| Compound | Functional | Remark | Predicted Tauc gap [eV] |
|---|---|---|---|
| melt-quenched amorphous Ge$_{28}$Sb$_{30}$Se$_{25}$Te$_{17}$ | ML-r2SCAN with HSE06's shift | a learned potential made the glass; this method failed a lab check | 0.5 |
| melt-quenched amorphous Si$_{0.95}$B$_{0.05}$O$_x$N$_y$ (N/(N+O) = 0.18) | ML-r2SCAN with HSE06's shift | a learned potential made the glass; this method failed a lab check | 5.9 |
| melt-quenched amorphous Sc$_2$O$_3$ | ML-r2SCAN with HSE06's shift | a learned potential made the glass; this method failed a lab check | 5.3 |
| melt-quenched amorphous S$_{12}$Se$_{81}$Sn$_7$ | ML-r2SCAN with HSE06's shift | a learned potential made the glass; this method failed a lab check | 1.4 |
| amorphous Y77Ta13Si10 oxide | ML-r2SCAN with HSE06's shift | a learned potential made the glass; this method failed a lab check | 5.2 |
| melt-quenched amorphous Zr$_{0.62}$La$_{0.38}$O$_x$N$_y$ (N/(N+O) = 0.25) | ML-r2SCAN with HSE06's shift | a learned potential made the glass; this method failed a lab check | 3.5 |
| melt-quenched amorphous La$_{0.38}$Hf$_{0.32}$W$_{0.3}$O$_{2.11}$ | ML-r2SCAN with HSE06's shift | a learned potential made the glass; this method failed a lab check | 4.4 |
| amorphous Sn84Hf8In8 oxide | ML-r2SCAN with HSE06's shift | a learned potential made the glass; this method failed a lab check | 2.4 |